README: all listed values are machine-learned estimates of what the stated method would give and should not be cited as calculations or measurements. Some random noise has been added.

The entry for C at an interstitial site where ZrMo2 meets Si(111) (remark: an idealized interface) records the ML-r2SCAN segregation energy (final minus initial energy as the dopant leaves the semiconductor interior for the best interface site) as -3.38 eV.
Modelling a substitutional Si atom at the Tl/Ge(001) interface (remark: an idealized interface) with ML-r2SCAN, one finds that the segregation energy per atom (most stable interface position minus a position inside the semiconductor) is about -0.2 eV.
Turning to a single Hf interstitial at the Ta2C/Ge(111) interface (remark: an idealized interface), the ML-r2SCAN interfacial segregation energy (energy at the preferred interface site, taking the semiconductor interior as zero) amounts to about -2.59 eV.
We report the ML-r2SCAN segregation energy (dopant energy at the best interface site minus that inside the semiconductor) for the Al_i defect at the plane of contact between amorphous Y0.6B0.4O1.5 and Si(001) (remark: an idealized interface; a learned potential made the glass) as -1.2 eV.
Entry for the Te-on-Si substitution at the interface that Si(110) forms with Sb (remark: an idealized interface): ML-r2SCAN dopant segregation energy (positive if the dopant prefers the semiconductor interior to every interface site) = about -1.28 eV.
This section concerns Sn at a site normally held by Si at the Si(001) face beneath a layer of TiAl (remark: an idealized interface), whose solute segregation energy (energy with the dopant at its preferred interface site less that with it in the semiconductor) in ML-r2SCAN is -0.6 eV.
We consider a single Au interstitial where TiSi2 meets Ge(110) (remark: an idealized interface), for which the ML-r2SCAN best-site segregation energy is about -2.7 eV.
For a system consisting of substitutional Sn on the Si site at the interface of YSb (rock salt) on SiGe(110) (remark: an idealized interface), the ML-r2SCAN interfacial segregation energy (energy at the preferred interface site, taking the semiconductor interior as zero) is -0.6 eV.
What does ML-r2SCAN give for the segregation energy per atom (most stable interface position minus a position inside the semiconductor) of an interstitial Nb atom at the boundary between Ge(001) and a film of CoSi2 (fluorite type) (remark: an idealized interface)? -4.0 eV.
The ML-r2SCAN functional places the segregation energy (best interface site versus semiconductor bulk, negative values favour pile-up) for the amorphous B0.9Hf0.1O1.55/Si(001) heterointerface hosting interstitial Cu (remark: an idealized interface; a learned potential made the glass) at about -0.14 eV.
